KLi₂LaSb₂ (No. 164) by ML-r²SCAN+rVV10 -> predicted band gap 0.79 eV
In₂AsP–a-SiO₂ interface by ML-r²SCAN with hybrid band edges (remark: a learned potential made the glass; this method failed a lab check) -> conduction band offset (SiO₂ relative to In₂AsP) 4.77 eV
ScPd₄Sb (No. 12) by ML-r2SCAN -> shear modulus G 31.5 GPa
NbPt₅Si (No. 123), diffusion of interstitial Pt, path: the easiest by ML-r²SCAN on a learned potential's paths -> migration energy 1.00 eV
PdRh₂ (No. 194) by ML-r2SCAN -> shear modulus G 92 GPa
CaIn15Ge2 (Imm2) by ML-r²SCAN+rVV10 -> shear modulus G 8.2 GPa
interface of PbTiO₃ with KₓNa₁₋ₓTaO₃ (x = 0.5) grown on AgTaO₃(001) by an ML model of a dielectric-dependent hybrid + spin-orbit coupling (remark: this method failed a lab check) -> E_v(PbTiO₃) - E_v(K₀.₅Na₀.₅TaO₃) 1.30 eV
amorphous Al68Si25Hf7 oxynitride with 23% N by ML-r2SCAN (remark: a learned potential made the glass) -> zero-frequency dielectric constant 8.9
hexagonal Re(101̄1) contact on matlockite-type BaHCl(001) by ML-r²SCAN+rVV10 with HSE06 band edges (remark: this method failed a lab check) -> n-type barrier height 1.67 eV
Mn₂Fe₂Bi₂O₉ (No. 15) by ML-r2SCAN (remark: without LO-TO splitting) -> top zone-centre optical mode 685 cm-1
Mg₄AlRuO₈ (No. 65), (010)-oriented surface, from the bulk band edges by ML-r2SCAN -> VBM depth below vacuum 5.89 eV
GaN–a-Hf₀.₇Lu₀.₃O₁.₈₅ interface by ML-r²SCAN with hybrid band edges (remark: a learned potential made the glass; this method failed a lab check) -> conduction band offset (Hf₀.₇Lu₀.₃O₁.₈₅ relative to GaN) 1.81 eV
Th₃Sc₃AuN₂ (No. 58) by ML-r2SCAN -> mean linear CTE at 300 K 8.4 10⁻⁶/K
Fm-3m Ar(110) on R-3m Bi(0001) by ML-r²SCAN+rVV10 (remark: this method failed a lab check) -> work of interfacial separation 0.14 J/m^2
Fe(110) on NaTaO3(120) (orthorhombic perovskite structure) by ML-r²SCAN+rVV10 (remark: this method failed a lab check) -> work of separation (WoS) 1.42 J/m^2
SrPd₃Ge₃ (No. 148) by ML-r2SCAN -> shear modulus G 30.4 GPa
MoTe₂ (No. 187), Te on the Mo site by ML-r²SCAN+rVV10 with HSE06 band edges (remark: further charges may be stable) -> (0/-) charge transition level above the VBM 0.69 eV
HfO(SO₄) (No. 15) by ML-r2SCAN -> predicted band gap 5.30 eV
1L WSSe (S side down)/Y(0001) by ML-r²SCAN+rVV10 -> unrelaxed work of separation W_sep 2.24 J/m^2
La6Mg3Ir2PdO8 (I-42d) by ML-r2SCAN -> bulk modulus B 118 GPa
melt-quenched amorphous Ag₂₃Sb₁₂Te₆₅ (at.%) by ML-r²SCAN+rVV10 (remark: a learned potential made the glass) -> gravimetric density 6.67 g/cc
Tl₃GaN₄ (No. 121) by ML-r²SCAN+rVV10 -> formation enthalpy 0.26 eV/atom
amorphous Ge10Si12Se78 by an ML model of a learned potential -> specific mass 3.63 g/cc
Ga₃Te₃I (No. 62) by ML-r²SCAN+rVV10 -> formation enthalpy -0.44 eV/atom
CsCl-type YAg(110) on a CrVO4-type InVO₄(010) substrate by ML-r²SCAN+rVV10 (remark: this method failed a lab check) -> work of interfacial separation 3.07 J/m^2
Sn(100)–MgTiO₃(101̄4) (ilmenite structure) interface by ML-r²SCAN+rVV10 with HSE06 band edges -> n-type barrier height 1.03 eV
amorphous Zn88Al12 oxide by ML-r²SCAN+rVV10 (remark: a learned potential made the glass) -> gravimetric density 5.16 g/cc
melt-quenched amorphous C₄₇H₁₄Si₃₉ (2.647 g/cm3) by ML-r²SCAN+rVV10 (remark: a learned potential made the glass) -> tensile modulus 260 GPa
Ba₃CaZnCuW₂O₁₂ (No. 2) by ML-r²SCAN and HSE06 -> ε_inf 4.26
Y₆CuSe₂S₃ (No. 12) by ML-r2SCAN -> predicted band gap 0.00 eV
In0.125Al0.8125Ga0.0625Sb/In0.6875Al0.3125As0.75Sb0.25 on GaSb(110) by ML-HSE06 + spin-orbit coupling (remark: this method failed a lab check) -> E_v(In₀.₁₂₅Al₀.₈₁₂₅Ga₀.₀₆₂₅Sb) - E_v(In₀.₆₈₇₅Al₀.₃₁₂₅As₀.₇₅Sb₀.₂₅) 0.28 eV
Y₂NaScTe₅ (No. 36) by ML-r²SCAN+rVV10 -> effective hole mass 0.48 m_e